Neural-network predictions for possibly hypothetical materials (not first-principles results).

HfNCl (space group R-3m) | ML-r²SCAN + SOC | spin-splitting energy ΔE (VB): 0.00 meV
Cs$_6$Na$_3$Ga$_3$Ge$_2$Sb$_6$ (space group P2$_1$/c) | ML-r²SCAN+rVV10 | cohesive energy per atom: 2.64 eV per atom
cesium magnesium chloride (CsMgCl$_3$) (space group C2/m) | ML-r²SCAN + SOC | spin-orbit-induced spin splitting in the conduction band: 0.0 meV
Ti(SnO$_3$)$_2$ (space group Pa-3) | ML-r2SCAN | cohesive energy per atom: 5.43 eV per atom